F vacancy (V_F) diffusion in orthorhombic lithium hexafluoroferrate (ion charge: 1, path: the easiest) was studied in ML-HSE06 on a learned potential's paths, where its migration barrier equals 0.22 eV. Within ML-r²SCAN, the (312) face of Hf2Ni2AlSb (space group I-42d) is found to have a surface energy of 2.08 J m-2. Within ML-HSE06, LiSnTe4 (space group P2/m) is found to have an estimated energy gap of 0.00 eV. Within ML-r2SCAN+rVV10 with HSE06 band edges, the ML α-In2Se3 (octahedral In down)/Pb (111) interface (remark: this method failed a lab check) is found to have an n-type barrier height of -0.53 eV. the InSb0.125P0.875/CdTe0.3125Se0.6875 interface, pseudomorphic on AlSb(110) was studied in ML-HSE06 with spin–orbit coupling (remark: this method failed a lab check), where its valence band offset (InP0.875Sb0.125 relative to CdSe0.6875Te0.3125) equals 0.38 eV. amorphous Ag63S37 was studied in ML-r2SCAN with HSE06's shift (remark: a learned potential made the glass; this method failed a lab check), where its estimated Tauc gap equals 1.33 eV. Vanadium at the C position in C16H15N3O5 (space group P-1) was studied in ML-HSE06 (remark: further charges may be stable), where its trap level E_t − E_v (+/0) equals 1.38 eV. largely disordered Tc3Sr on amorphous ZrO2 was studied in ML-r²SCAN (remark: a learned potential made the glass), where its ideal work of separation with unrelaxed surfaces equals 3.67 J m-2. Within ML-r²SCAN, the MoB/CdSe (000-1) interface is found to have an interface energy of 1.76 J m-2. Within ML-r²SCAN, the (110) face of Sr2PdSi3 (space group Fmmm) is found to have an electron work function of 3.44 eV. Within ML-r²SCAN, LuAl on a-ZrO2 (remark: a learned potential made the glass; this method failed a lab check) is found to have a gate electrode EWF of 3.62 eV. Within ML-r²SCAN, In2OSeF2 (space group R-3m) (300 K) is found to have a monoisotopic lattice thermal conductivity of 3.4 W m-1 K-1. The (103) face of Pa2Se3 (space group P4_2/nmc) was studied in ML-r²SCAN, where its surface energy equals 0.73 J m-2. LuNiSb (110) [F-43m] grown on AgTaF6 (001) [P4_2/mcm] was studied in ML-r2SCAN+rVV10 with HSE06 band edges, where its valence band offset (LuNiSb relative to AgTaF6) equals 4.38 eV. Within ML-r2SCAN+rVV10, Sr2SnS4 (space group Ama2) is found to have a hole eff. mass of 1.88 m₀. Within ML-r²SCAN, SrMnIn3 (space group P2_1/m) is found to have a bare plasma frequency ω_pl of 2.92 eV. K2CaTaAs3 (space group Pnma) was studied in ML-r²SCAN (remark: without LO-TO splitting), where its highest-frequency Γ mode without LO–TO splitting equals 322 1/cm. Within ML-r²SCAN, Cs2CoNiP2O8 (space group P-3m1) is found to have a m_e* of 21.4 m₀. Within ML-r²SCAN, amorphous Al68Cu32 oxide (remark: a learned potential made the glass) is found to have an ε_s of 9.8. Co54Zr26C10Ni10 glass was studied in ML-r²SCAN (remark: a learned potential made the glass), where its formation energy equals -0.08 eV atom⁻¹. Within ML-r²SCAN, Ca6Au5P (space group Immm) is found to have a K_0 of 55 GPa. Within ML-r2SCAN+rVV10, the ML GeS/RhTe2 interface is found to have a work of separation without relaxation of 0.35 J m-2. Within an ML model of a learned potential, amorphous Ti50Si39Ta11 oxynitride with 39% N is found to have a mass density of 4.23 g/cm³. Mg2Rh4InAs3 (space group P-4m2) was studied in ML-r²SCAN, where its formation energy equals -0.53 eV atom⁻¹.